Estimated by a model fitted to DFT

rutile SnO2 [P42/mnm], interstitial Re (Re_i) diffusion, q = +1 / ML-estimated hybrid DFT (HSE06) / migration barrier: 1.66 eV
Ga2O3 [C2/m], C migration by the interstitial mechanism, β-phase, charge -2 / ML-hybrid DFT (HSE06) / migration barrier: 1.53 eV
monoclinic HfO2 [P21/c], P on O's site next to Sn on Hf's site / ML-predicted hybrid DFT (HSE06) / complex binding energy (positive if bound) for neutral pair from neutral constituents: 0.69 eV
β-Si3N4, As_N-Va_N / ML-predicted hybrid DFT (HSE06) / complex binding energy (positive if bound) for neutral pair from neutral constituents: 1.21 eV
4H-SiC, B_Si-Cu_C / estimated hybrid DFT (HSE06) (remark: shallow levels aren't counted) / (+2/+1) level relative to the valence band maximum: 0 eV
monoclinic ordered Hf0.5Zr0.5O2 [Pc], Na_Zr-Va_Hf, ordered alloy / surrogate hybrid DFT (HSE06) (remark: shallow levels aren't counted) / (0/-1) level relative to the valence band maximum: 0.98 eV
θ-Al2O3 [C2/m], interstitial Re (Re_i) diffusion, q = +1 / ML-hybrid DFT (HSE06) / migration barrier: 1.24 eV
α-quartz SiO2, Ag_Si-P_Si / estimated hybrid DFT (HSE06) (remark: shallow levels aren't counted) / (0/-1) level relative to the valence band maximum: 2.48 eV
wurtzite AlN [P63mc], interstitial Ti (Ti_i) diffusion, q = +3 / surrogate hybrid DFT (HSE06) / migration barrier: 2.03 eV
monoclinic ZrO2 [P21/c], interstitial Cr (Cr_i) diffusion, q = +2 / estimated DFT (r2SCAN) / migration barrier: 2.62 eV
cubic diamond (C), Mg_C-N_i / ML-hybrid DFT (HSE06) (remark: shallow levels aren't counted) / (+1/0) level relative to the valence band maximum: 1.66 eV
wurtzite GaN [P63mc], Ag_Ga-C_Ga / ML-predicted hybrid DFT (HSE06) / complex binding energy (positive if bound) for Ag_Ga′ + C_Ga• ⇌ (Ag_Ga–C_Ga)×: 1.45 eV
hexagonal BN, Si_B-F_i / ML-hybrid DFT (HSE06) / complex binding energy (positive if bound) for Si_B• + F_i′ ⇌ (Si_B–F_i)×: 2.04 eV
molybdenite (MoS2) [P63/mmc], Re_Mo-Na_i / ML-hybrid DFT (HSE06) / complex binding energy (positive if bound) for Re_Mo× + Na_i• + e⁻ ⇌ (Re_Mo–Na_i)×: -0.04 eV